According to ML-r2SCAN meta-GGA, tetragonal F6Pb2Se [P42/mnm] has an electron effective mass of 1.06 mₑ. At the ML-r2SCAN+rVV10 level, Mg2HgAs3S6Br3 [P3m1] shows an electron effective mass of 0.39 mₑ. According to ML-r2SCAN meta-GGA, monoclinic BaLaO5Sb [P21] has an electron effective mass of 0.55 mₑ. At the ML-r2SCAN+rVV10 level, C12H11HgI2N3O2 [P-1] shows an electron effective mass of 4.4 mₑ. According to ML-r2SCAN meta-GGA, BiAsS [Pca21] has an electron effective mass of 0.30 mₑ. According to ML-r2SCAN+rVV10, tetragonal BrF4NO [I4cm] has an electron effective mass of 3.5 mₑ. At the ML-r2SCAN meta-GGA level, monoclinic F2MgO2Ti [Pc] shows an electron effective mass of 5.0 mₑ. At the ML-r2SCAN+U level, rhombohedral Co3NbO6 [R3] shows an electron effective mass of 3.7 mₑ.